Surrogate-model predictions

formula & method & remark & work of separation W_sep [J/m²] \\
\hline
Pm-3n Mo3Ga(110) on Pnma Ca2SiO4(100) & ML-predicted r2SCAN+rVV10 & this method failed a lab check: work of separation & 1.9 \\